According to ML-r2SCAN, the AlGaAs2 (001)–AuCu3 interface has an interface energy E_int of 0.92 J/m2.
According to ML-r2SCAN, the AlN (0001)–TiIr3 interface has an interface energy E_int of 2.18 J/m2.
According to ML-r2SCAN, the Ga2AsP (001)–VB interface has an interface energy E_int of 2.02 J/m2.
At the ML-r2SCAN level, the Si (100)–MoP interface, with segregated Y shows an interface energy E_int of 0.81 J/m2.
At the ML-r2SCAN level, the Cd2SeTe (001)–Nb interface shows an interface energy E_int of 0.19 J/m2.
At the ML-r2SCAN level, the Ga2AsP (110)–ZrSi interface shows an interface energy E_int of 0.58 J/m2.
At the ML-r2SCAN level, the InAs (100)–VIr interface shows an interface energy E_int of 1.19 J/m2.
According to ML-r2SCAN, the SiGe (100)–Ru interface has an interface energy E_int of 0.20 J/m2.
At the ML-r2SCAN level, the AlN (10-10)–Pt3Zn interface shows an interface energy E_int of 1.92 J/m2.
At the ML-r2SCAN level, V2Ga5 on diamond(111) shows an interface energy E_int of 3.29 J/m2.
At the ML-r2SCAN level, the Ge (110)–TaB interface shows an interface energy E_int of 1.82 J/m2.
According to ML-r2SCAN, the AlGaSb2 (001)–LaPt2 interface has an interface energy E_int of 0.07 J/m2.
At the ML-r2SCAN level, Ta2Ni on In2AsP(110) shows an interface energy E_int of 0.54 J/m2.
At the ML-r2SCAN level, the AlGaAs2 (110)–CuZn interface shows an interface energy E_int of 1.04 J/m2.
At the ML-r2SCAN level, FeB4 on CdTe(110) shows an interface energy E_int of 1.83 J/m2.
According to ML-r2SCAN, the AlGaN2 (000-1)–ScAl3 interface has an interface energy E_int of -0.23 J/m2.